Machine-learning estimates, not calculations

{"formula": "4H-SiC", "sg": "P63mc", "case": "complex of fluorine substituting for carbon and magnesium at a silicon site", "xc": "ML-estimated HSE06", "remark": "shallow levels aren't counted", "thermodynamic 0/-1 level above the valence band [eV]": 1.88}
{"formula": "monoclinic ZrO2", "case": "Ta occupying one Zr site immediately neighbouring one C atom in place of a host Zr atom", "xc": "ML-HSE06", "remark": "shallow levels aren't counted", "CBM-referenced depth of ε(+3/+2) [eV]": 4.9}
{"formula": "Sc2O3", "sg": "Ia-3", "case": "B migration by the interstitial mechanism, bixbyite, charge -1", "xc": "surrogate r2SCAN", "energy barrier for diffusion (excluding formation) [eV]": 2.03}
{"formula": "hexagonal La2O3", "case": "Zr_La substitution beside substitutional Mn on the La sublattice", "xc": "surrogate HSE06", "remark": "shallow levels aren't counted", "-2/-3 level relative to the VBM [eV]": 4.92}
{"formula": "alpha-quartz SiO2", "sg": "P3221", "case": "single P atom replacing Si paired with Te occupying one O site at nearest-neighbour distance", "xc": "estimated HSE06", "remark": "shallow levels aren't counted", "+1/-1 level, VBM-referenced [eV]": 5.43}
{"formula": "hafnon (HfSiO4)", "case": "nearest-neighbor pair of an iron atom at an interstitial site and indium in place of one silicon atom", "xc": "ML-estimated HSE06", "remark": "shallow levels aren't counted", "energy of the +2/+1 transition above the valence band top [eV]": 2.04}
{"formula": "m-HfO2", "case": "Na substituting for Hf next to a Li_i interstitial", "xc": "ML-HSE06", "binding energy (positive if they attract) (between neutral defects) [eV]": 5.39}
{"formula": "ZnS", "case": "Ti_i in charge state +4, zinc-blende", "xc": "surrogate r2SCAN", "migration enthalpy [eV]": 1.82}